Estimated by a model fitted to DFT

monoclinic HfO2, nearest-neighbor pair of a N atom at an interstitial site and a Mn_Hf substitution by estimated HSE06 -> binding energy (attraction positive) for Mn_Hf(-1) + N_i(-1) → Mn_Hf–N_i(-2) 0.6 eV
baddeleyite (ZrO2), 1NN complex of one In atom in place of a host Zr atom with one Ti atom in place of a host Zr atom by ML-HSE06 -> pair binding energy (In_Zr(+1) + Ti_Zr(0) → In_Zr–Ti_Zr(+1)) 0.29 eV